Output of a DFT surrogate.

When Ge14H14CuN4Zn6 (Cm, no. 8) is calculated with ML-r2SCAN+rVV10, the B0 is 39 GPa.

When the strontium indium silicide Sr5In5Si (P-6m2, no. 187) is calculated with ML-r²SCAN, the B0 is 35 GPa.

When the titanium tantalum carbide TiTaC (P-6, no. 174) is calculated with ML-r2SCAN+rVV10, the B0 is 218 GPa.

We ran ML-r²SCAN on BaRh2Sn (Pmmn) and found that its B0 is 60 GPa.

When intermetallic Mo4NiAl5 (C2/m, no. 12) is calculated with ML-r²SCAN, the B0 is 179 GPa.

When the thallium tin sulfide Tl4SnS4 (Cc, no. 9) is calculated with ML-r²SCAN, the B0 is 17 GPa.

When CaTiTeO6 (P312, no. 149) is calculated with ML-r²SCAN, the B0 is 111 GPa.

We ran ML-r²SCAN on the potassium strontium bismuth oxide KSr2BiO5 (Immm, no. 71) and found that its B0 is 83 GPa.

We ran ML-r²SCAN on SrCa2La8Hf14Mg7Ir8 (I4mm, no. 107) and found that its B0 is 56 GPa.

When Ti3Mo2Pd (P4/mmm) is calculated with ML-r²SCAN, the B0 is 174 GPa.

When Zr8BW3N4 (Pmmm, no. 47) is calculated with ML-r2SCAN+rVV10, the B0 is 218 GPa.

When C17H16O3S (P-1) is calculated with ML-r2SCAN+rVV10, the B0 is 12 GPa.

We ran ML-r2SCAN+U+rVV10 on BaTaGe2PtO7 (P1, no. 1) and found that its B0 is 70 GPa.

When Zr3GaRu8 (P3m1) is calculated with ML-r²SCAN, the B0 is 230 GPa.

When Nd5V2Co3Se5O30 (P4/nmm, no. 129) is calculated with ML-r2SCAN+U, the B0 is 122 GPa.

We ran ML-r²SCAN on BaLaSiAs3 (C2/m, no. 12) and found that its B0 is 50 GPa.

We ran ML-r²SCAN on intermetallic Sc2TaFe2 (Cmmm, no. 65) and found that its B0 is 97 GPa.

When the sodium scandium tin oxide NaScSnO4 (Pmc21, no. 26) is calculated with ML-r2SCAN+rVV10, the B0 is 133 GPa.

When the sodium strontium vanadium oxide Na2SrV4O12 (P4/nbm, no. 125) is calculated with ML-r²SCAN, the B0 is 49 GPa.

We ran ML-r2SCAN+rVV10 on GdHIBr (P63mc, no. 186) and found that its B0 is 26 GPa.

When AcH3NH3AsO2·H2O (P21, no. 4) is calculated with ML-r2SCAN+rVV10, the B0 is 32 GPa.

When Mg3NiO4 (I4/mmm) is calculated with ML-r2SCAN+U, the B0 is 178 GPa.

We ran ML-r²SCAN on Rb2KTiTeBrF4 (I4mm, no. 107) and found that its B0 is 19 GPa.

When Cd11O4AgTe16 (I-42m, no. 121) is calculated with ML-r2SCAN+rVV10, the B0 is 39 GPa.